Estimates, from a fitted model

# ML-estimated band-gap energy [electronvolts]; ML-estimated θ_D [K]; ML-estimated bulk modulus [gigapascals]; ML-estimated volume per atom [Å³]; ML-estimated Young's modulus [GPa]
Al2GeLi2Se6 (Cc): 2.82, 248, 31.5, 23.8, 43.9
CrI2.82Cl0.18: 0.93, 149, 18.0, 32.6, 29.2
Li4TiPb3O9: 2.54, 345, 87, 11.58, 116
MgO4Sr3: 5.39, 460, 102, 15.21, 154
InGaZn0.95Cd0.05O4: 3.32, 462, 176, 11.81, 172
KGeAu0.95Er0.05S3: 2.48, 171, 20.5, 25.3, 26.2
Rb2AgBi0.6Sb0.4Br6: 2.10, 140, 22.6, 35.1, 21.6
Ta0.02Si0.98: 0.91, 573, 95, 20.0, 142